Machine-learned estimates follow: all values approximate what the named method would give, and none is a calculation or measurement. Some random noise has been added.

The ML-HSE06 functional places the binding energy (neutral defects, positive if bound) for Cu on Hf's site next to interstitial Fe in HfZrO4 (Pc, an ordered alloy) at about 6.0 eV.
Density functional theory with ML-HSE06 puts the E_bind for neutral defects (> 0 is attractive) for a hydrogen interstitial next to a vanadium interstitial in wurtzite gallium nitride at 2.2 eV.
The value we adopt for the ML-HSE06 E_bind (neutral pair from neutral constituents, energy released on pairing) of Si on O's site next to Si on O's site in Cu2O (Pn-3m) is 0.09 eV.
Density functional theory with ML-HSE06 puts the association energy for neutral pair from neutral constituents (> 0 is attractive) for a sodium–manganese defect pair (Na_Ga–Mn_i) in CuAu-type InGaAs2 (atomically ordered alloy) at about 2.03 eV.
When H on N's site next to vanadium on Si's site in beta-Si3N4 (P63/m) is treated with ML-HSE06, the binding energy (positive if they attract) (between neutral defects) is about 3.9 eV.
